Values estimated by a neural network for known or invented materials

Within ML-DFT-HSE06, platinum on the tellurium site (PtTe) in rhombohedral Bi2 S1 Te2 [R-3m, rhombohedral] (remark: further charges may be stable) is found to have a (0/-1) CTL above the VBM of 0.48 eV.